| Crystal | Symmetry | Case | Functional | Remark | Result |
|---|---|---|---|---|---|
| interface between Bi(0001) and Li-terminated LiAlO2(101) | - | - | ML-r2SCAN+rVV10 | this method failed a lab check | interfacial work of separation 0.25 J/m² |
| GdZr2Ti3O12 | #4 | (Ti_Zr + Zr_Ti) defect complex, charge: 0 | ML-DFT (r2SCAN) | - | site-exchange energy for two neighboring atoms -0.15 eV |
| junction between PbZr0.25Ti0.75O3 and SrHfO3, pseudomorphic on BaHf0.25Ti0.75O3(001) | - | - | an ML model of a dielectric-dependent hybrid with spin–orbit coupling | this method failed a lab check | valence band offset (PbZr0.25Ti0.75O3 relative to SrHfO3) 1.43 eV |
| Mn3AlGa3W | #59 | - | ML-DFT (r2SCAN) | - | predicted electronic band gap 0.00 eV |
| FrMgSb | Pnma | Fr migration by the interstitial mechanism, charge: 2, path: the easiest | ML-r2SCAN on a learned potential's paths | - | migration barrier Em 0.13 eV |
| BiPt on amorphous HfO2 | - | - | ML-DFT (r2SCAN) | a learned potential made the glass | work per unit area to separate the interface without relaxation 0.23 J/m² |
| amorphous Si56Mg27Dy17 oxide | - | - | ML-DFT (r2SCAN) | a learned potential made the glass | predicted electronic gap counting tail states 4.48 eV |
| C18H14O2 | #2 | - | ML-hybrid DFT (HSE06) | - | predicted electronic band gap 3.11 eV |
| Sn8Ga4TeSe5S10 | #1 | - | ML-HSE06, on the structure from r2SCAN+rVV10 | - | electronic contribution to the relative permittivity at the HSE06 level 8.2 |
| MgPd2Sn2 | #164 | - | ML-DFT (r2SCAN) | - | G 40.4 GPa |
| Y2ThSiON4 | #36 | (100) facet, from the bulk band edges | ML-DFT (r2SCAN) | - | ionization potential 3.68 eV |
| orthorhombic InGaN2(100) [wurtzite (11-20)]/hexagonal BN(0001) heterointerface | - | - | ML-r2SCAN+rVV10 with HSE06 band edges | - | valence band offset (InGaN2 relative to BN) 0.84 eV |
| junction between Ba0.5Sr0.5Ti0.5Ge0.5O3 and CaSnO3, pseudomorphic on SrTiO3(001) | - | - | an ML model of a dielectric-dependent hybrid with spin–orbit coupling | this method failed a lab check | conduction band offset (CaSnO3 relative to Ba0.5Sr0.5Ti0.5Ge0.5O3) -0.26 eV |
| Hf2(CCl2)F6 | I222 | - | ML-r2SCANh | - | ε_inf 2.56 |
| GaAl7N8 | #8 | chromium dopant on a gallium site | ML-hybrid DFT (HSE06) | further charges may be stable | (0/−) acceptor level above the valence band 3.93 eV |
| interface between Cu(001) and Al-terminated Ta2AlC(0001) | - | - | ML-r2SCAN+rVV10 | this method failed a lab check | interfacial work of separation 3.73 J/m² |
| AgCoRuO4 | #74 | (110) facet, from the bulk band edges | ML-hybrid DFT (HSE06) | - | ionization potential 5.70 eV |
| Mn3Mo3WN6 | #57 | - | ML-DFT (r2SCAN) | - | predicted electronic band gap 0.00 eV |
| IrSe2 | #2 | (001) facet | ML-DFT (r2SCAN) | - | E_surf 0.18 J/m² |
| Au2Ga2Se3S | #5 | gold vacancy | ML-r2SCAN with HSE06 band edges | further charges may be stable | (0/−) acceptor level above the valence band 0.11 eV |
| junction between InGaAs (In content 75%) and In0.25Al0.5625Ga0.1875As0.875Sb0.125, pseudomorphic on In0.25Al0.75As(001) | - | - | ML-HSE06 with spin–orbit coupling | this method failed a lab check | conduction band offset (In0.25Al0.5625Ga0.1875As0.875Sb0.125 relative to In0.75Ga0.25As) 0.81 eV |
| interface between La(111) and Si-terminated RuSi(111) | - | - | ML-r2SCAN+rVV10 | this method failed a lab check | interfacial work of separation 3.22 J/m² |
| Pt | Fm-3m | dilute Sr solute | ML-DFT (r2SCAN) | - | E_sol relative to the pure solute element -0.43 eV |
| Cu4SiGeO10 | #47 | - | ML-DFT (r2SCAN) | - | formation energy -1.18 eV per atom |